Approximate values: calculated results with some random noise added.

Within the approximate r²SCAN (Ansatz, unrelaxed, spin orbit: False) approximation, the energy of segregation from the bulk for the indium dopant replacing germanium at site 4 of atomic plane 2 (coordinated by 2 Ge and 2 Si) at the interface between Si₀.₅Ge₀.₅ and amorphous Ti₀.₃₃(Si,Ge)0.67, sample 3 takes the value about -0.59 eV.
With exchange and correlation described by approximate HSE06 + SOC, the energy of segregation from the bulk for the B dopant occupying Si site 2 in layer 3 of an amorphous Ti₀.₃₃(Si,Ge)0.67 contact to Si₀.₅Ge₀.₅ (2 Ge and 2 Si nearest neighbors, sample 1) is about 0.26 eV.
For the B-doped a-Hf₀.₅₀Si₀.₅₀/Si contact (sample 1, dopant on Si site 2 in plane 3, with 4 Si neighbors), the energy of segregation from the bulk expected from approximate r²SCAN (Ansatz, on VASP's structure) is about -0.35 eV.
With the approximate r²SCAN (VASP, relaxed) functional, the energy of segregation from the bulk for B for Si in plane 2 (site 4, with 2 Ti and 3 Si as neighbours) at a contact of amorphous Ti0.50(Si,Ge)0.50 on Si0.5Ge0.5, sample 13 works out to about 0.3 eV.
The approximate HSE06 + SOC number for the energy of segregation from the bulk of substitutional Al on Si site 2 (1 Ti, 2 Ge and 2 Si neighbors) in plane 1 of the amorphous Ti₀.₃₃(Si,Ge)0.67/Si₀.₅Ge₀.₅ interface (sample 2) is about -0.7 eV.
For a system consisting of B for Si in plane 2 (site 2, with 4 Si as neighbours) at a contact of amorphous Ti0.50Si0.50 on Si, sample 10, the approximate r²SCAN (Ansatz, unrelaxed, k points: 4) energy of segregation from the bulk is -0.17 eV.
We report the approximate r²SCAN (VASP, relaxed, force limit: 0.01) energy of segregation from the bulk for S for Ge in plane 3 (site 6, with 1 Ge and 3 Si as neighbours) at a contact of amorphous Ti0.50(Si,Ge)0.50 on Si0.5Ge0.5, wide sample 7 as about -1.44 eV.
We report the approximate HSE06 (Ansatz, unrelaxed) energy of segregation from the bulk for P for Si in plane 2 (site 4, with 1 Ni, 2 Ge and 2 Si as neighbours) at a contact of amorphous Ni0.50(Si,Ge)0.50 on Si0.5Ge0.5, sample 4 as -1.1 eV.
Approximate r²SCAN (VASP, unrelaxed) energy of segregation from the bulk for As for Ge in the film (site 3, with 1 Ti and 3 Si as neighbours) at a contact of amorphous Ti0.50(Si,Ge)0.50 on Si0.5Ge0.5, sample 7: about -0.9 eV.
We consider the In-doped a-Mo₀.₃₃Si₀.₆₇/Si contact (sample 1, dopant on Si site 1 in plane 2, with 4 Si neighbors), for which the approximate HSE06 + SOC energy of segregation from the bulk is about -1.18 eV.
For P for Si in plane 2 (site 1, with 4 Si as neighbours) at a contact of amorphous Ni0.50Si0.50 on Si, sample 3, the energy of segregation from the bulk expected from approximate r²SCAN (Ansatz, unrelaxed, k points: 2) is -1.12 eV.
Here the energy of segregation from the bulk for the B dopant occupying Si site 1 in plane 1 of an amorphous Co₀.₅₀Si₀.₅₀ contact to Si (3 Co and 2 Si nearest neighbors, sample 1) is given by approximate r²SCAN (Ansatz, on VASP's structure) as about -0.11 eV.
This section concerns the boron dopant replacing germanium at site 3 of atomic plane 2 (coordinated by 2 Ge and 2 Si) at the interface between Si₀.₅Ge₀.₅ and amorphous Ti₀.₆₂(Si,Ge)0.38, sample 1, whose energy of segregation from the bulk in approximate HSE06 + SOC is about 0.20 eV.
If approximate HSE06 + SOC is used for As for Si in the film (site 8, with 7 Ti and 1 Si as neighbours) at a contact of amorphous Ti0.50Si0.50 on Si, sample 1, the resulting energy of segregation from the bulk is about -1.25 eV.
The approximate HSE06 (VASP, unrelaxed, k points: 2) result for the energy of segregation from the bulk of the P dopant occupying Si site 2 in the film of an a-Ti₀.₅₀(Si,Ge)0.50-on-Si₀.₅Ge₀.₅ contact (coordination 1 Ti + 2 Ge + 2 Si, sample 15) is -0.66 eV.
For the energy of segregation from the bulk of the Sb dopant occupying Si site 1 in plane 1 of an amorphous Pt₀.₅₀Si₀.₅₀ contact to Si (2 Pt and 2 Si nearest neighbors, sample 2), approximate r²SCAN (Ansatz, on VASP's structure, k points: 4, spin orbit: False) yields about -1.14 eV.
